Mg3Sc3AlZn3Ga2 (F-43m)
functional: ML-r2SCAN meta-GGA
unscreened plasma frequency: 3.91 eV

cubic CrSiW4 (Pm-3m)
functional: ML-r2SCAN meta-GGA
unscreened plasma frequency: 5.00 eV

tetragonal SrMg2Ni2 (I4/mmm)
functional: ML-r2SCAN meta-GGA
unscreened plasma frequency: 4.20 eV

LaTi2Pt3 (P2/m)
functional: ML-r2SCAN meta-GGA
unscreened plasma frequency: 2.78 eV

ZrScZn7Pd3 (Fmmm)
functional: ML-r2SCAN meta-GGA
unscreened plasma frequency: 3.98 eV

monoclinic ScIn4 (C2/m)
functional: ML-r2SCAN meta-GGA
unscreened plasma frequency: 4.90 eV

orthorhombic Nb12Se3Ir (Pmmm)
functional: ML-r2SCAN meta-GGA
unscreened plasma frequency: 2.56 eV

monoclinic BiPdIn2S6 (P21/m)
functional: ML-r2SCAN+rVV10
unscreened plasma frequency: 1.30 eV